Approximate values from a learned model for real and hypothetical materials (not simulated directly).

AlP (aluminum phosphide) [P6_3mc], (10-10) surface plane, from the bulk band edges / ML-HSE06 / ionization potential: 6.12 eV
ThP2Se7 [Pa-3], (2 1 0) surface plane, from the bulk band edges / ML-HSE06 / ionization potential: 6.47 eV
strontium chromium protactinium sulfide (Sr2CrPaS6) [P2_1/c], (0 1 0) surface plane, from the bulk band edges / ML-HSE06 / ionization potential: 6.61 eV
Mg4Sb2O [I4/mmm], (0 0 1) surface plane, from the bulk band edges / ML-r2SCAN+rVV10 / ionization potential: 4.33 eV
K4BeP14 [P1], (001) surface, from the bulk band edges / ML-HSE06 / ionization potential: 4.53 eV
hafnium tantalum oxide (HfTa2O7) [P2_12_12_1], (0 0 1) surface plane, from the bulk band edges / ML-HSE06 / ionization potential: 9.54 eV
ordered MgS0.2Se0.8 [I-4m2], (1 0 0) surface plane, from the bulk band edges / ML-HSE06 / ionization potential: 6.67 eV
NaCaBr3 [Pnma], (001) surface, from the bulk band edges / ML-r2SCAN+rVV10 / ionization potential: 7.44 eV
chalcopyrite-type BeSiP2, (1 1 1) surface plane, from the bulk band edges / ML-r²SCAN / ionization potential: 5.59 eV
RbGdP2S6 [P-1], (101) surface, from the bulk band edges / ML-r2SCAN+rVV10 / ionization potential: 5.71 eV
LaF3 (lanthanum fluoride) [P-3c1], (01-14) surface plane, from the bulk band edges / ML-r²SCAN / ionization potential: 8.76 eV
Sc2O3 [Fddd], (001) surface, from the bulk band edges / ML-HSE06 / ionization potential: 6.65 eV
NbV3O8 [C2/m], (001) surface, from the bulk band edges / ML-HSE06 / ionization potential: 6.24 eV
Be2Ti3O8 [C2/m], (110) surface, from the bulk band edges / ML-r²SCAN / ionization potential: 7.50 eV
ordered Sc0.8Ga0.2N [I4/m], (1 1 0) surface plane, from the bulk band edges / ML-r²SCAN / ionization potential: 3.98 eV
rubidium potassium uranium bromide (Rb2KUBr6) [C2/m], (1 0 -1) surface plane, from the bulk band edges / ML-HSE06 / ionization potential: 4.55 eV
lithium barium gallium sulfide (LiBa2GaS4) [P2_1/m], (0 0 1) surface plane, from the bulk band edges / ML-r2SCAN+rVV10 / ionization potential: 4.11 eV
PmP2O6Br [P4_32_12], (1 0 1) surface plane, from the bulk band edges / ML-r²SCAN (remark: 4f levels left out) / ionization potential: 7.92 eV
C8H4O4Sn [C2], (20-1) surface, from the bulk band edges / ML-r²SCAN / ionization potential: 6.00 eV
GaVO4 [Immm], (011) surface, from the bulk band edges / ML-HSE06 / ionization potential: 8.66 eV
lithium strontium chromium nitride (Li2SrCrN3) [Pbca], (1 1 1) surface plane, from the bulk band edges / ML-HSE06 / ionization potential: 3.10 eV
Li2ZnGeS4 [Pmn2_1], (0 1 0) surface plane, from the bulk band edges / ML-r²SCAN / ionization potential: 6.07 eV
Y3Cu2AsO9 [Cm], (601) surface, from the bulk band edges / ML-r²SCAN / ionization potential: 5.75 eV
AgAlSnSe4 [I-4], (100) surface, from the bulk band edges / ML-r2SCAN+rVV10 / ionization potential: 6.58 eV
Ba2As7Br [P2_1/m], (1 0 0) surface plane, from the bulk band edges / ML-r2SCAN+rVV10 / ionization potential: 4.62 eV
lutetium vanadium silver oxide (LuVAgO4) [R-3m], (13-41) surface plane, from the bulk band edges / ML-HSE06 / ionization potential: 5.94 eV
Ba3GeO5 [P4/mmm], (110) surface, from the bulk band edges / ML-HSE06 / ionization potential: 3.94 eV
strontium magnesium vanadium oxide (SrMgV4O12) [I-4m2], (0 0 1) surface plane, from the bulk band edges / ML-HSE06 / ionization potential: 8.51 eV
yttrium niobium nitride (YNb3N6) [P2_1/m], (3 0 -1) surface plane, from the bulk band edges / ML-HSE06 / ionization potential: 5.93 eV
calcium palladium iridium oxide (CaPdIrO6) [I-4m2], (1 0 1) surface plane, from the bulk band edges / ML-r²SCAN / ionization potential: 6.01 eV
ordered Mg0.2Zn0.8Se [P3m1], (0001) surface plane, from the bulk band edges / ML-r²SCAN / ionization potential: 5.94 eV
Cs4SeO5 [C2/c], (0 0 1) surface plane, from the bulk band edges / ML-r²SCAN / ionization potential: 2.62 eV